Machine-learning estimates, not calculations

{"formula": "alpha-quartz SiO2", "case": "C–As complex (C_{Si}–As_{O})", "xc": "ML-estimated HSE06", "pairing energy (energy released on pairing) for Fermi energy at mid-gap [eV]": 2.24}
{"formula": "HfZrO4", "sg": "Pc", "case": "interstitial Fe next to interstitial O, an ordered alloy", "xc": "ML-predicted HSE06", "remark": "shallow levels aren't counted", "(1-/2-) thermodynamic transition level above the valence band edge [eV]": 3.92}
{"formula": "monoclinic ZrO2", "case": "Zr–F complex (Zr_{i}–F_{O})", "xc": "ML-HSE06", "pairing energy (energy released on pairing) for Fermi energy at the conduction band edge [eV]": 0.95}
{"formula": "AlN", "case": "Y–Cl complex (Y_{Al}–Cl_{N})", "xc": "ML-predicted HSE06", "pairing energy (energy released on pairing) for Cl_{N}^0 + Y_{Al}^0 -> (Cl_{N}–Y_{Al})^0 [eV]": 0.4}